Surrogate-model predictions

- GaN (gallium(III) nitride), Mn-on-Ga substitution neighboring a Zn-on-Ga substitution: ML-estimated HSE06 hybrid DFT binding energy (positive if they attract) (Mn_Ga(-1) + Zn_Ga(-1) → Mn_Ga–Zn_Ga(-2)) -0.48 eV